Estimates, from a fitted model

# ML-estimated enthalpy of formation from the elements [eV/atom]
Bi3Ir: -0.13
CuGe2: 0.02
RbAgTe: -0.70
Bi2Y5H21: -0.35
CoN2: 0.24
Ge4Sb2Te7: -0.19
Hg0.949Ba0.5Sr1.5NiO4.02: -2.01
Cs3CaH5: -0.40
CuH2: 0.13
CaCu2: -0.13
Hf4S3: -1.37
Y2Se3: -2.14
YAg3: -0.23
AlFeF6: -3.21
Gd2Ti2Se7: -1.60
BaH4SO6: -1.75